Surrogate-model predictions

I4/mmm BaO2(110)/Fm-3m PbS(100) / ML-estimated r2SCAN+rVV10 / work of separation 0.62 J/m²
P21/m TiS3(001)/R-3m RbSmO2(10-14) / ML-estimated r2SCAN+rVV10 / work of separation 0.67 J/m²
I-42d MgGeAs2(100)/P4/nmm AgLaOS(001) / ML-estimated r2SCAN+rVV10 / work of separation 1.52 J/m²
Cmcm Zr3AlN(010)/Fm-3m Ni(111) / ML-estimated r2SCAN+rVV10 / work of separation 4.41 J/m²
C2/m TaAs2(20-1)/R-3c Ni3C(10-14) / ML-estimated r2SCAN+rVV10 / work of separation 3.23 J/m²
R-3m NaErS2(10-11)/P63mc CdSe(11-20) / ML-estimated r2SCAN+rVV10 / work of separation 0.51 J/m²
B-terminated ZrB2(0001) with an Ir(001) overlayer / ML-estimated r2SCAN+rVV10 (remark: this method has passed no lab check, and failed one on pairs that react) / work of separation 5.49 J/m²
Fm-3m CeO2(111) on R-3m KErS2(0001) / ML-estimated r2SCAN+rVV10 / work of separation 0.42 J/m²